Ge34Se32Te34 glass by ML-r2SCAN+rVV10 (remark: a learned potential made the glass) -> Young's modulus 20.6 GPa
Te0.75Al0.25O1.875 glass by ML-r2SCAN+rVV10 (remark: a learned potential made the glass) -> Young's modulus 50.8 GPa
B19Co78Ta3 glass by ML-r2SCAN (remark: a learned potential made the glass; the modulus is about 15% above a fully relaxed glass's) -> Young's modulus 180 GPa
amorphous Co72Fe20Ti8 by ML-r2SCAN (remark: a learned potential made the glass; the modulus is about 15% above a fully relaxed glass's) -> Young's modulus 157 GPa
C-H glass (20 at.% H, balance C, density 2.196 g/cm³) by ML-r2SCAN+rVV10 (remark: a learned potential made the glass) -> Young's modulus 245 GPa
amorphous Si40La34B14Ta12 oxide by ML-r2SCAN+rVV10 (remark: a learned potential made the glass) -> Young's modulus 70 GPa
Ge43Se14Te43 glass by ML-r2SCAN+rVV10 (remark: a learned potential made the glass) -> Young's modulus 25.6 GPa
GeOxNy glass (N/(N+O) = 0.83) by ML-r2SCAN+rVV10 (remark: a learned potential made the glass) -> Young's modulus 116 GPa
Al0.57Hf0.43OxNy glass (N/(N+O) = 0.24) by ML-r2SCAN+rVV10 (remark: a learned potential made the glass) -> Young's modulus 165 GPa
AlOxNy glass (N/(N+O) = 0.28) by ML-r2SCAN+rVV10 (remark: a learned potential made the glass) -> Young's modulus 185 GPa
Ca41Mg59 glass by ML-r2SCAN (remark: a learned potential made the glass; the modulus is about 15% above a fully relaxed glass's) -> Young's modulus 25.2 GPa
amorphous La53Nb36Al11 oxide by ML-r2SCAN+rVV10 (remark: a learned potential made the glass) -> Young's modulus 82 GPa
amorphous Si76B19Ti5 oxide by ML-r2SCAN+rVV10 (remark: a learned potential made the glass) -> Young's modulus 54 GPa
La0.88Zr0.06Si0.06OxNy glass (N/(N+O) = 0.06) by ML-r2SCAN+rVV10 (remark: a learned potential made the glass) -> Young's modulus 79 GPa
Ta0.43Al0.33Si0.24O2.05 glass by ML-r2SCAN+rVV10 (remark: a learned potential made the glass) -> Young's modulus 87 GPa
B8Co47Fe33Nb12 glass by ML-r2SCAN (remark: a learned potential made the glass; the modulus is about 15% above a fully relaxed glass's) -> Young's modulus 158 GPa
Co81Na19 glass by ML-r2SCAN (remark: a learned potential made the glass; the modulus is about 15% above a fully relaxed glass's) -> Young's modulus 78 GPa
Si0.37Al0.34Y0.29O1.685 glass by ML-r2SCAN+rVV10 (remark: a learned potential made the glass) -> Young's modulus 100 GPa
amorphous Al87Ta13 oxide by ML-r2SCAN+rVV10 (remark: a learned potential made the glass) -> Young's modulus 154 GPa
Ge12Se75Sn13 glass by ML-r2SCAN+rVV10 (remark: a learned potential made the glass) -> Young's modulus 15.6 GPa
Ag13Ge13Se47Te27 glass by ML-r2SCAN+rVV10 (remark: a learned potential made the glass) -> Young's modulus 23.1 GPa
amorphous Hf78Na22 oxide by ML-r2SCAN+rVV10 (remark: a learned potential made the glass) -> Young's modulus 122 GPa
Cu64P12W24 glass by ML-r2SCAN (remark: a learned potential made the glass; the modulus is about 15% above a fully relaxed glass's) -> Young's modulus 120 GPa
Ta0.46La0.34Mg0.2O1.86 glass by ML-r2SCAN+rVV10 (remark: a learned potential made the glass) -> Young's modulus 93 GPa
amorphous Ta at 2.834 g/cm³ by ML-r2SCAN+rVV10 (remark: a learned potential made the glass) -> Young's modulus 190 GPa
Zr0.45Al0.33Hf0.22OxNy glass (N/(N+O) = 0.52) by ML-r2SCAN+rVV10 (remark: a learned potential made the glass) -> Young's modulus 158 GPa
amorphous Si78B13Co9 oxynitride with 10% N by ML-r2SCAN+rVV10 (remark: a learned potential made the glass) -> Young's modulus 71 GPa
Ta0.9B0.1O2.4 glass by ML-r2SCAN+rVV10 (remark: a learned potential made the glass) -> Young's modulus 88 GPa
amorphous Al60Na40 oxide by ML-r2SCAN+rVV10 (remark: a learned potential made the glass) -> Young's modulus 82 GPa
Al0.8Ti0.2O1.6 glass by ML-r2SCAN+rVV10 (remark: a learned potential made the glass) -> Young's modulus 156 GPa
amorphous Ge80Zr12Si8 oxide by ML-r2SCAN+rVV10 (remark: a learned potential made the glass) -> Young's modulus 50.4 GPa
B8Co86Nb6 glass by ML-r2SCAN (remark: a learned potential made the glass; the modulus is about 15% above a fully relaxed glass's) -> Young's modulus 161 GPa